Estimates from a network trained on simulations for known or invented materials.

compound; theory; remark; work of adhesion Wad for rigid separation [J/m²]
a-HfO₂ covered by Sb₃Ta, with 2 O/nm² at the interface; ML-r²SCAN; a learned potential made the glass; 1.3